Estimates, from a fitted model

# ML-estimated coefficient of thermal conductivity [W/(m K)]; ML-estimated enthalpy of formation [eV per atom]
Pr4MnP2Se3O19: 1.73 -2.56
MnTi2O5: 3.70 -3.00
CuSiP2 (I-42d, No. 122): 13.4 -0.22
Ge0.75Ga0.25: 22.3 -0.01